Compound  Method  Remark  Estimated Tauc bandgap E$_g$ [eV]
amorphous Ta-La-Hf-O (cation ratio Ta:La:Hf = 43:31:26)  ML-r2SCAN with HSE06's shift  a learned potential made the glass; this method failed a lab check  5.02